Estimates for ideal, clean interfaces

| crystal | theory | remark | W<sub>sep</sub> [J/m2] |
|---|---|---|---|
| TiSi<sub>2</sub> (021) (Cmcm)/Dy<sub>2</sub>O<sub>3</sub> (110) (Ia-3) interface | ML-predicted r²SCAN+rVV10 | this method failed a lab check: work of separation | 1.38 |
| ScPt<sub>3</sub> (111) (Pm-3m)/InGaO<sub>3</sub> (0001) (P6<sub>3</sub>/mmc) interface | ML-predicted r²SCAN+rVV10 | this method failed a lab check: work of separation | 1.99 |
| YGe<sub>3</sub> (001) (Cmcm)/Mg<sub>2</sub>Ge (111) (Fm-3m) interface | ML-predicted r²SCAN+rVV10 | this method failed a lab check: work of separation | 1.11 |
| Pnma Ir3Si4(100) on P21/c MoO2(10-1) | ML-predicted r²SCAN+rVV10 | - | 2.31 |
| NdTe (100) (Fm-3m)/Sr<sub>3</sub>SiO (010) (Pnma) interface | ML-predicted r²SCAN+rVV10 | this method failed a lab check: work of separation | 0.82 |
| LuRh<sub>2</sub> (111) (Fd-3m)/SiC<sub>2</sub>N<sub>4</sub> (111) (Pn-3m) interface | ML-predicted r²SCAN+rVV10 | this method failed a lab check: work of separation | 1.96 |
| Pm-3m TmIn3(100) on Pm-3m ErMg(110) | ML-predicted r²SCAN+rVV10 | - | 2.2 |
| PdAs<sub>2</sub> (100) (Pa-3)/GeO<sub>2</sub> (100) (P4<sub>2</sub>/mnm) interface | ML-predicted r²SCAN+rVV10 | this method failed a lab check: work of separation | 0.37 |
| NaInS<sub>2</sub> (10-14) (R-3m)/NaYS<sub>2</sub> (10-14) (R-3m) interface | ML-predicted r²SCAN+rVV10 | - | 1.14 |
| Ta<sub>2</sub>Se (001) (P4/nmm)/ZrRh<sub>3</sub> (111) (Pm-3m) interface | ML-predicted r²SCAN+rVV10 | - | 1.68 |
| SrHBr (001) (P4/nmm)/OsP<sub>2</sub> (101) (Pnnm) interface | ML-predicted r²SCAN+rVV10 | - | 0.45 |
| R-3c Ti2O3(01-12) on P6/mmm YCu5(10-10) | ML-predicted r²SCAN+rVV10 | - | 2.05 |
| P-6m2 LiPd(10-10) on Ccce AuSn4(001) | ML-predicted r²SCAN+rVV10 | - | 2.28 |
| Ta (110) (Im-3m)/CdTe (110) (F-43m) interface | ML-predicted r²SCAN+rVV10 | this method failed a lab check: work of separation | 1.89 |
| YPd<sub>3</sub> (111) (Pm-3m)/Hf (0001) (P6<sub>3</sub>/mmc) interface | ML-predicted r²SCAN+rVV10 | - | 3.88 |
| CuInTe<sub>2</sub> (103) (I-42d)/CaSc<sub>2</sub>O<sub>4</sub> (100) (Pnma) interface | ML-predicted r²SCAN+rVV10 | - | 0.69 |
| W<sub>5</sub>Si<sub>3</sub> (101) (I4/mcm)/TaIr<sub>3</sub> (111) (Pm-3m) interface | ML-predicted r²SCAN+rVV10 | - | 5.2 |
| LuPd (110) (Pm-3m)/AgInSe<sub>2</sub> (110) (I-42d) interface | ML-predicted r²SCAN+rVV10 | this method failed a lab check: work of separation | 1.83 |
| LaZn (110) (Pm-3m)/NdPt<sub>2</sub> (110) (Fd-3m) interface | ML-predicted r²SCAN+rVV10 | - | 2.97 |
| Pb (111) (Fm-3m)/NiTe<sub>2</sub> (0001) (P-3m1) interface | ML-predicted r²SCAN+rVV10 | - | 0.76 |
| P6/mmm LaGa2(0001) on Pnma Ni2Si(100) | ML-predicted r²SCAN+rVV10 | - | 3.12 |
| VB<sub>2</sub> (10-12) (P6/mmm)/YB<sub>4</sub> (100) (P4/mbm) interface | ML-predicted r²SCAN+rVV10 | - | 2.69 |
| Ga<sub>2</sub>O<sub>3</sub> (100) (C2/m)/PbS (100) (Fm-3m) interface | ML-predicted r²SCAN+rVV10 | - | 0.52 |
| Na (110) bonded to B-ended CuAl2-structured W<sub>2</sub>B (001) | ML-predicted r²SCAN+rVV10 | this method has passed no lab check, and failed one on pairs that react | 1.6 |